## Ba3Ca4O7 [Immm], (107) surface, from the bulk band edges
ML-DFT (r2SCAN) results
IP: 3.4 eV

## interface between Os(0001) and RuO2(110)
ML-r2SCAN+rVV10 results
remark: this method failed a lab check
work of separation: 2.5 J/m²

## amorphous Te86Hf14 oxide
ML-r2SCAN+rVV10 results
remark: a learned potential made the glass
formation energy per atom: -1.4 eV per atom

## Rb2AsP2 [Fmmm], Rb vacancy, in the growth that favours it most
ML-r2SCAN with HSE06 band edges results
remark: further charges may be stable
midgap formation energy: 0.6 eV

## CeInBr5 [P21/m]
ML-r2SCAN+rVV10 results
effective hole mass: 2.3 m_e

## interface between Sn(100) and WO3(−101)
ML-r2SCAN+rVV10 with HSE06 band edges results
barrier height ΦBn: 0.0 eV

## tetragonal GeOsSe [P-4m2, No. 115]
ML-DFT (r2SCAN) results
bulk modulus: 163 GPa

## triclinic BaSb2F12 [P1, No. 1]
ML-r2SCAN+rVV10 results
conduction-band effective mass: 0.9 m_e

## Zn12CdHg3Te16 [P42/mmc], at 300 K
ML-r2SCAN+rVV10 results
κL (isotopically pure): 1.9 W/(m·K)

## AlSi4C4N [Pmc21], N on C's site
ML-hybrid DFT (HSE06) results
remark: further charges may be stable
(-/0) level relative to the valence band maximum: 3.2 eV

## cubic zirconium dioxide (ZrO2) [Fm-3m, No. 225], (100) slab, from the bulk band edges
ML-DFT (r2SCAN) results
IP: 7.4 eV

## rhombohedral Zn2Co7Y3 [R-3m, No. 166]
ML-DFT (r2SCAN) results
G: 43 GPa

## Gd4HfC4 [I4/m], (110) surface
ML-DFT (r2SCAN) results
vacuum work function: 2.5 eV

## rhombohedral Ir17Sr2 [R-3m, No. 166]
ML-DFT (r2SCAN) results
estimated band gap Eg: 0.0 eV

## monoclinic Co16Ta3 [P2/m, No. 10]
ML-DFT (r2SCAN) results
G: 94 GPa

## SbOF [P21/c]
ML-hybrid DFT (HSE06) results
electronic contribution to the dielectric constant: 3.4